Output of a DFT surrogate (not first-principles results):

amorphous SiO2/HfO2 with an oxide layer of 75% Pr and 25% Gd was studied in ML-DFT (r2SCAN) (remark: a learned potential made the glass; this method failed a lab check; the HfO2 is largely crystalline), where its threshold shift equals -0.584 V.
Within ML-DFT (r2SCAN), amorphous SiO2/HfO2 with a mixed-oxide dipole layer (50% Al, 50% B) (remark: a learned potential made the glass; this method failed a lab check; the HfO2 is largely crystalline) is found to have a threshold shift of 0.027 V.
amorphous SiO2/HfO2 with an oxide layer of 75% Po and 25% Li was studied in ML-DFT (r2SCAN) (remark: a learned potential made the glass; this method failed a lab check; the HfO2 is largely crystalline), where its threshold shift equals -0.943 V.
Within ML-DFT (r2SCAN), amorphous SiO2/HfO2 with a mixed-oxide dipole layer (75% Ga, 25% Gd) (remark: a learned potential made the glass; this method failed a lab check; the HfO2 is largely crystalline) is found to have a threshold shift of -0.056 V.
a stack with Sr oxide between amorphous SiO2 and amorphous HfO2 at a coverage of 3.6×10¹⁴ cations/cm² was studied in ML-DFT (r2SCAN) (remark: a learned potential made the glass; this method failed a lab check; the HfO2 is largely crystalline), where its threshold shift equals -1.148 V.
amorphous SiO2/HfO2 with an oxide layer of 50% Nb and 50% Ti, at 3.6×10¹⁴ cations/cm² was studied in ML-DFT (r2SCAN) (remark: a learned potential made the glass; this method failed a lab check; the HfO2 is largely crystalline), where its threshold shift equals -0.164 V.
amorphous SiO2/HfO2 with a mixed-oxide dipole layer (75% Y, 25% Sm) was studied in ML-DFT (r2SCAN) (remark: a learned potential made the glass; this method failed a lab check; the HfO2 is largely crystalline), where its threshold shift equals -0.420 V.
amorphous SiO2/HfO2 with a mixed-oxide dipole layer (50% In, 50% Nd) was studied in ML-DFT (r2SCAN) (remark: a learned potential made the glass; this method failed a lab check; the HfO2 is largely crystalline), where its threshold shift equals -0.383 V.
amorphous SiO2/HfO2 with a mixed-oxide dipole layer (75% C, 25% Ta) was studied in ML-DFT (r2SCAN) (remark: a learned potential made the glass; this method failed a lab check; the HfO2 is largely crystalline), where its threshold shift equals -0.512 V.
Within ML-DFT (r2SCAN), amorphous SiO2/HfO2 with a mixed-oxide dipole layer (75% Lu, 25% Ce) (remark: a learned potential made the glass; this method failed a lab check; the HfO2 is largely crystalline) is found to have a threshold shift of -0.321 V.
Within ML-DFT (r2SCAN), amorphous SiO2/HfO2 with a mixed-oxide dipole layer (75% Ac, 25% Nd) (remark: a learned potential made the glass; this method failed a lab check; the HfO2 is largely crystalline) is found to have a threshold shift of -0.595 V.
Within ML-DFT (r2SCAN), amorphous SiO2/HfO2 with a mixed-oxide dipole layer (75% Ta, 25% Al) (remark: a learned potential made the glass; this method failed a lab check; the HfO2 is largely crystalline) is found to have a threshold shift of -0.032 V.
amorphous SiO2/HfO2 with an oxide layer of 50% Ag and 50% Sr was studied in ML-DFT (r2SCAN) (remark: a learned potential made the glass; this method failed a lab check; the HfO2 is largely crystalline), where its threshold shift equals -1.169 V.
amorphous SiO2/HfO2 with a mixed-oxide dipole layer (75% Dy, 25% Tb) was studied in ML-DFT (r2SCAN) (remark: a learned potential made the glass; this method failed a lab check; the HfO2 is largely crystalline), where its threshold shift equals -0.394 V.
amorphous SiO2/HfO2 with a mixed-oxide dipole layer (50% V, 50% Nb) was studied in ML-DFT (r2SCAN) (remark: a learned potential made the glass; this method failed a lab check; the HfO2 is largely crystalline), where its threshold shift equals -0.266 V.
amorphous SiO2/HfO2 with a mixed-oxide dipole layer (75% Ce, 25% Zr) was studied in ML-DFT (r2SCAN) (remark: a learned potential made the glass; this method failed a lab check; the HfO2 is largely crystalline), where its threshold shift equals -0.440 V.